Estimates, from a fitted model

ML-estimated atomic volume [Å³]:
SnH8C4Br4Co2 15.7
K2S3MnO11 13.8
Sm2W5O13 12.5
AsH6FS2 13.6
Mn2AsO4F 12.5
YbBi3B4O12 12.5
RbGa2Mo3 22
AlTlO3 10.8